Estimates from a network trained on simulations for real and hypothetical materials (not calculations)

When SrGeSn (space group Pnma, no. 62) is calculated with ML-DFT (r2SCAN), the reflectance at 550 nm is 49.2 %.